Surrogate-model predictions

Crystal & Functional & Work of separation [J/m²] \\
\hline
rhombohedral Ti₅Al₂C₃(0001) covered by cubic TiN(100) & ML-r2SCAN+rVV10 & 2.99 \\